Machine-learning estimates, not calculations

When a nearest-neighbor pair of an extra, interstitial Co atom and a missing S atom in bulk 2H-MoS2 is calculated with ML-predicted HSE06 (remark: shallow levels aren't counted), the +1/0 ionization level above the VBM is 0.17 eV.

When N_int with charge -1 in tetragonal ZrO2 is calculated with ML-estimated r2SCAN, the migration energy is 1.11 eV.

We ran ML-estimated HSE06 on C occupying one Sb site paired with S at a site normally held by Sb at nearest-neighbour distance in zinc-blende GaSb in F-43m and found that its energy lowering upon pairing, C_Sb(-1) + S_Sb(+1) → C_Sb–S_Sb(0) is 0.13 eV.

We ran estimated HSE06 on Al on Si's site next to Pd on Si's site in silicon and found that its binding energy (positive if they attract) (Fermi level at the valence band's top) is 1.25 eV.

We ran ML-HSE06 on the first-neighbour pair formed by the C_B substitutional defect and Si at a site normally held by B in h-BN in P63/mmc and found that its binding energy of the +1 complex is 0.36 eV.

We ran ML-estimated HSE06 on Y substituting for Ga as a nearest neighbour of one Li atom in place of a host Ga atom in wurtzite GaN in P63mc and found that its binding energy when E_F lies at the valence band's top is 0.41 eV.

When Si migration by the interstitial mechanism in ZnS in F-43m (zinc-blende, charge -2) is calculated with ML-predicted r2SCAN, the migration barrier is 0.98 eV.

We ran ML-estimated HSE06 on Ga on the P site next to a Si_In substitution in zinc-blende InP (remark: shallow levels aren't counted) and found that its +2/+1 ionization level above the VBM is 0.16 eV.

When Al on Hf's site next to Lu on Hf's site in monoclinic HfO2 is calculated with ML-predicted HSE06, the binding energy (positive if they attract) (Al_Hf(-1) + Lu_Hf(-1) → Al_Hf–Lu_Hf(-2)) is -0.01 eV.

When interstitial Ga atoms [0] in SiO2 in P3221 (α-quartz) is calculated with surrogate r2SCAN, the migration enthalpy is 0.61 eV.

When interstitial Co atoms carrying total charge +1 in ZnO (wurtzite) is calculated with estimated r2SCAN, the energy barrier for diffusion (excluding formation) is 0.75 eV.

We ran estimated HSE06 on the nearest-neighbour pair of Zn occupying one C site and substitutional B on the C site in 4H-SiC (remark: shallow levels aren't counted) and found that its transition level above valence band (-1/-2) is 1.87 eV.